ML estimates for known or invented materials

CoGeTe in Pbca, Cl on Te's site
functional: ML-r2SCAN with HSE06 band edges
remark: further charges may be stable
transition level above valence band (+1/0): 0.6 eV

interface between Bi(0001) and TaB(111)
functional: ML-r2SCAN+rVV10
remark: this method failed a lab check
work of separation: 1.3 J/m²

interface between Li(110) and Ta-ended Ta2N(0001)
functional: ML-r2SCAN+rVV10
remark: this method failed a lab check
work of separation: 2.4 J/m²

a-La0.6Mg0.4O0.79N0.34/4H-SiC
functional: ML-r2SCAN with hybrid band edges
remark: a learned potential made the glass; this method failed a lab check
electron barrier: -0.4 eV